Learned estimates of DFT results (not first-principles results)

Formula; Symmetry; Case; Method; Remark; Result
tetragonal Hf₄GaBAs; I4; (110) surface plane; ML-DFT-r2SCAN; -; WF 3.76 eV
monoclinic Al₆V₂Ni₅AgIr₂; C2/m; -; ML-DFT-r2SCAN; -; Drude plasma frequency 2.46 eV
amorphous Ga₃₁Ge₁₄S₅₅; -; -; ML-DFT-HSE06; a learned potential made the glass; estimated electronic band gap ignoring tail states 2.73 eV
trigonal Sn₃Se₂S; P-3m1; -; ML-r2SCAN+rVV10; -; ΔEf -0.44 eV atom⁻¹
Li5Sn2Bi; I4/mmm; -; ML-r2SCAN+rVV10; -; ΔEf -0.42 eV atom⁻¹
largely disordered Zr₃Zn/amorphous Al₂O₃, with 2 interfacial O atoms per nm²; -; -; ML-DFT-r2SCAN; a learned potential made the glass; rigid work of separation 3.37 J m-2
Y2NiFe4Al3; P-4m2; -; ML-DFT-r2SCAN; -; Drude plasma frequency 2.62 eV
tetragonal ordered BiTe₀.₈S₀.₂; I4/mmm; -; ML-r2SCAN+rVV10; -; shear modulus of elasticity 15.3 GPa
monolayer HfS2 on In(001); -; -; ML-r2SCAN+rVV10 with HSE06 band edges; this method failed a lab check; Ec − EF at the interface 0.27 eV
rhombohedral MnCr₂TiO₆; R3; -; ML-r2SCAN+U; without LO-TO splitting; highest phonon wavenumber at q = 0 (without LO–TO splitting) 679 cm⁻¹
Sr3Si2O7; Ima2; Sr and Si on each other's sites, charge: 0; ML-DFT-r2SCAN; -; defect formation energy E_form of a closely spaced antisite pair 5.46 eV
AuSn on Ge(001); -; -; ML-r2SCAN with HSE06 band edges; this method failed a lab check; Ec − EF at the interface 0.65 eV
MgCdHg3Se5; P-42m; at 300 K; ML-r2SCAN+rVV10; -; kL (no isotope scattering) 0.49 W/m-K
amorphous Hf52Zr28Al20 oxide; -; -; ML-r2SCAN+rVV10; a learned potential made the glass; density 7.36 g/cm^3
MoO(HSeO4)(SeO4); P21/c; -; ML-DFT-HSE06; -; estimated bandgap 4.03 eV
tetragonal Cs₄AgI₃; P4/mmm; -; ML-r2SCAN+rVV10; -; estimated bandgap 1.56 eV